Machine-learning estimates, not calculations

ML-predicted r2SCAN+rVV10 run on LaCd(100) (Pm3̄m)/PrHg(111) (Pm3̄m) stack finished: work of separation = 1.87 J/m²
ML-predicted r2SCAN+rVV10 run on niobium disilicide (101̄0) (P6₂22)/sodium chloride (100) (Fm3̄m) stack (remark: this method failed a lab check: work of separation) finished: work of separation = 0.79 J/m²
ML-predicted r2SCAN+rVV10 run on Y₅Si₃(0001) (P6₃/mcm)/titanium digermanide (001) (Fddd) stack finished: work of separation = 2.28 J/m²
ML-predicted r2SCAN+rVV10 run on Cmcm VB(010) on Fm-3m Rh(110) finished: work of separation = 5.43 J/m²
ML-predicted r2SCAN+rVV10 run on Pm-3m LaSn3(111) on R-3m Bi2Te3(0001) (remark: this method failed a lab check: work of separation) finished: work of separation = 0.51 J/m²
ML-predicted r2SCAN+rVV10 run on film of calcium(001) on rock salt-type titanium nitride (001) (remark: this method has passed no lab check, and failed one on pairs that react) finished: work of separation = 1.06 J/m²
ML-predicted r2SCAN+rVV10 run on Pd(111) on TiO2(001) (brookite structure) (remark: this method failed a lab check: a work of adhesion's change between two substrates) finished: work of separation = 1.16 J/m²
ML-predicted r2SCAN+rVV10 run on rhodium(110) (Fm3̄m)/Pd₄Se(100) (P4̄2₁c) stack finished: work of separation = 3.85 J/m²
ML-predicted r2SCAN+rVV10 run on PtCoO₂(011̄2) (R3̄m)/silver(110) (Fm3̄m) stack finished: work of separation = 1.62 J/m²
ML-predicted r2SCAN+rVV10 run on Cmcm LaRh(111) on P63/mmc Dy(0001) finished: work of separation = 2.15 J/m²
ML-predicted r2SCAN+rVV10 run on TiRu(100) (Pm3̄m)/potassium hexachlorostannate (100) (Fm3̄m) stack (remark: this method failed a lab check: work of separation) finished: work of separation = 0.78 J/m²
ML-predicted r2SCAN+rVV10 run on tungsten(110) (Pm3̄n)/TaRu(101) (P4/mmm) stack finished: work of separation = 5.18 J/m²
ML-predicted r2SCAN+rVV10 run on thallium(101̄1) (P6₃/mmc)/magnesium chloride (0001) (P3̄m1) stack (remark: this method failed a lab check: work of separation) finished: work of separation = 0.24 J/m²
ML-predicted r2SCAN+rVV10 run on rhodium(110) (Fm3̄m)/zinc selenide (111)B (F4̄3m) stack (remark: this method failed a lab check: work of separation) finished: work of separation = 2.01 J/m²
ML-predicted r2SCAN+rVV10 run on I4/mcm Ta2Ni(110) on P4/mmm Ca3BN3(110) (remark: this method failed a lab check: work of separation) finished: work of separation = 3.17 J/m²
ML-predicted r2SCAN+rVV10 run on film of aluminum(111) on calcite-type magnesium carbonate (101̄4) (remark: this method failed a lab check: a work of adhesion's change between two substrates) finished: work of separation = 0.37 J/m²
ML-predicted r2SCAN+rVV10 run on cadmium sulfide (100) (F4̄3m)/strontium oxide (100) (Fm3̄m) stack finished: work of separation = 0.83 J/m²
ML-predicted r2SCAN+rVV10 run on cobalt monosilicide (111) (P2₁3)/CaZn₂P₂(0001) (P3̄m1) stack (remark: this method failed a lab check: work of separation) finished: work of separation = 2.16 J/m²
ML-predicted r2SCAN+rVV10 run on HfW₂(111) (Fd3̄m)/beryllium fluoride (101̄0) (P3₁21) stack (remark: this method failed a lab check: work of separation) finished: work of separation = 1.34 J/m²
ML-predicted r2SCAN+rVV10 run on Co₂FeAl(100) (Fm3̄m)/iron monoboride (001) (Pnma) stack finished: work of separation = 4.36 J/m²
ML-predicted r2SCAN+rVV10 run on P63/mmc BaAgSb(0001) on P63mc BeO(11-20) finished: work of separation = 0.41 J/m²
ML-predicted r2SCAN+rVV10 run on Pm-3m LaZn(110) on Fd-3m La2Hf2O7(110) (remark: this method failed a lab check: work of separation) finished: work of separation = 1.21 J/m²
ML-predicted r2SCAN+rVV10 run on LaMg₃(110) (Fm3̄m)/Ba₃GeO(010) (Pnma) stack (remark: this method failed a lab check: work of separation) finished: work of separation = 1.13 J/m²
ML-predicted r2SCAN+rVV10 run on LaCuO₃(112̄0) (R3̄c)/RbYS₂(101̄1) (R3̄m) stack (remark: this method failed a lab check: work of separation) finished: work of separation = 0.6 J/m²